Estimates from a network trained on simulations:

* Pt₃Rh₂Sb₅Te₅ [P2₁/c]: ML-r²SCAN (remark: without LO-TO splitting) highest-frequency Γ mode without LO–TO splitting 215 cm⁻¹
* Cd₃Na₂O₁₀Si₃ [C2/c]: ML-r²SCAN (remark: without LO-TO splitting) highest-frequency Γ mode without LO–TO splitting 1037 cm⁻¹
* B₇Co₃IO₁₃ [I-4]: ML-r²SCAN+U (remark: without LO-TO splitting) highest-frequency Γ mode without LO–TO splitting 1189 cm⁻¹
* Ge₂O₅Sr [P2₁/c]: ML-r²SCANh (remark: without LO-TO splitting) highest-frequency Γ mode without LO–TO splitting 902 cm⁻¹
* Ta7NbAg24Te4Se28 [P-1]: ML-r²SCAN+rVV10 (remark: without LO-TO splitting) highest-frequency Γ mode without LO–TO splitting 279 cm⁻¹
* CuSnF6 [P-31c]: ML-r²SCAN (remark: without LO-TO splitting) highest-frequency Γ mode without LO–TO splitting 609 cm⁻¹
* scheelite lithium holmium fluoride: ML-r²SCAN0 (remark: without LO-TO splitting) highest-frequency Γ mode without LO–TO splitting 526 cm⁻¹
* Be₂MgN₂ [I4/mmm]: ML-r²SCANh (remark: without LO-TO splitting) highest-frequency Γ mode without LO–TO splitting 1012 cm⁻¹
* Ca₂Li₂SiTe [Pmc2₁]: ML-r²SCAN (remark: without LO-TO splitting) highest-frequency Γ mode without LO–TO splitting 386 cm⁻¹
* Sn4AsP3 [R-3]: ML-r²SCAN+rVV10 (remark: without LO-TO splitting) highest-frequency Γ mode without LO–TO splitting 292 cm⁻¹
* B₆N₄O₃ [P6₃/m]: ML-r²SCAN (remark: without LO-TO splitting) highest-frequency Γ mode without LO–TO splitting 1584 cm⁻¹
* LiN₉Sc₁₄Zr₅ [Imm2]: ML-r²SCAN (remark: without LO-TO splitting) highest-frequency Γ mode without LO–TO splitting 559 cm⁻¹
* GaLiNa₂P₂ [Ibam]: ML-HSE06 (remark: without LO-TO splitting) highest-frequency Γ mode without LO–TO splitting 396 cm⁻¹
* Li₈MoO₆ [P6₃cm]: ML-r²SCAN (remark: without LO-TO splitting) highest-frequency Γ mode without LO–TO splitting 743 cm⁻¹
* BaCa₄Hf₃Se₄Te₇ [Cc]: ML-r²SCAN+rVV10 (remark: without LO-TO splitting) highest-frequency Γ mode without LO–TO splitting 243 cm⁻¹
* calcium metavanadate [P-3]: ML-r²SCAN (remark: without LO-TO splitting) highest-frequency Γ mode without LO–TO splitting 878 cm⁻¹